1. CuZr4N10H10Br2 in No. 33: ML-r2SCAN+rVV10 stiffness matrix element C66 25.4 GPa
2. InGa2Sn3Pt4Rh8 in No. 12: ML-r²SCAN v_F,rms 3.48 ×10⁵ m/s
3. Zr4RhB in I422: ML-r²SCAN ratio of bulk modulus to shear modulus 3.39
4. GeTeSeO6 in No. 146: ML-r2SCAN+U+rVV10 shifted to the HSE06 gap optical anisotropy Δn (589 nm) 0.171
5. Bi2Te3 in R-3m, (0001) surface, from the bulk band edges: ML-HSE06 electron affinity 4.46 eV
6. Y5CaAl6 in Immm: ML-r²SCAN absorptive part ε_2 of the interband dielectric function averaged from 800 to 2500 nm 18.8
7. CoSb6Ge24MoTe32 in No. 1: ML-r2SCAN+rVV10 net magnetization 0.015 T
8. ZnPtSn in P-1: ML-r²SCAN electronic density of states N(E_F) with SO coupling 0.329 per eV per atom
9. La3TiP5 in No. 193: ML-r²SCAN spectral reflectance R(λ) at 550 nm 45.4 %
10. (1 0 1)-oriented RbAgO surface in No. 62, from the bulk band edges: ML-r²SCAN electron affinity 1.05 eV
11. LaBiO3 in Pnma: ML-r²SCAN E_b (hole polaron) 175 meV
12. Mn3Ga2Bi4 in P-3m1: ML-r2SCAN+rVV10 ρλ figure of merit along the worst transport axis 26.2 ×10⁻¹⁶ Ω m²